# Properties predicted by machine learning (not first-principles results)

When UPrK₂B₆HO₁₅ (P1̄) is calculated with ML-r2SCAN, the electron DOS effective mass is 36 m_e.
We ran ML-r2SCAN+U on NaTi2O5 (Cm) and found that its electron DOS effective mass is 6.4 m_e.
We ran ML-r2SCAN+rVV10 on Mg9Bi2Sb4Te9 (R3m) and found that its electron DOS effective mass is 0.59 m_e.
We ran ML-r2SCAN+U+rVV10 on YGe2F6 (C2/c) and found that its electron DOS effective mass is 2.65 m_e.
We ran ML-r2SCAN+rVV10 on Th2TeSe3 (Pmn21) and found that its electron DOS effective mass is 0.57 m_e.
When La4EuZnGe2O12 (P-1) is calculated with ML-r2SCAN+U, the electron DOS effective mass is 0.41 m_e.
When Mn₃Hf₂AsP₆O₂₄ (P1) is calculated with ML-r2SCAN+U, the electron DOS effective mass is 4.9 m_e.
We ran ML-r2SCAN on Ba3Zr2GeO9 (P-3m1) and found that its electron DOS effective mass is 1.85 m_e.
We ran ML-r2SCAN+U on MgNiO2 (P63) and found that its electron DOS effective mass is 8.3 m_e.
We ran ML-r2SCAN on CaK₂C₃O₈ (P1) and found that its electron DOS effective mass is 1.09 m_e.
We ran ML-r2SCAN+rVV10 on Fr2PbI4 (Cmmm) and found that its electron DOS effective mass is 0.91 m_e.
We ran ML-r2SCAN on CaB₄S₇ (Pmn2₁) and found that its electron DOS effective mass is 1.46 m_e.
We ran ML-r2SCAN on potassium tetracyanoplatinate(II) (Imma) and found that its electron DOS effective mass is 1.13 m_e.
When Dy₃FeMg₂O₈ (R3̄m) is calculated with ML-r2SCAN+U, the electron DOS effective mass is 18.6 m_e.
When C₇H₈KNO₃ (P2₁2₁2₁) is calculated with ML-r2SCAN+rVV10, the electron DOS effective mass is 8.0 m_e.
We ran ML-r2SCAN on HgK₂F₄ (I4₁/amd) and found that its electron DOS effective mass is 0.72 m_e.
We ran ML-r2SCAN on KC₃O₄N₃ (P2₁/m) and found that its electron DOS effective mass is 5.3 m_e.
When GdBi₁₅O₂₄ (C2) is calculated with ML-r2SCAN, the electron DOS effective mass is 0.60 m_e.
When K2Gd2MnO6 (C2/m) is calculated with ML-r2SCAN+U, the electron DOS effective mass is 5.4 m_e.
When radium carbonate (Pbcm) is calculated with ML-r2SCAN+rVV10, the electron DOS effective mass is 0.64 m_e.
When AgCu5F12 (P-1) is calculated with ML-r2SCAN, the electron DOS effective mass is 8.1 m_e.
We ran ML-r2SCAN+rVV10 on ReY₆Cl₁₀ (P1̄) and found that its electron DOS effective mass is 5.8 m_e.
When Rh₂C₃Se₃ (R3̄) is calculated with ML-r2SCAN, the electron DOS effective mass is 2.8 m_e.
When SrSbNbO₆ (P2₁2₁2) is calculated with ML-r2SCAN, the electron DOS effective mass is 1.29 m_e.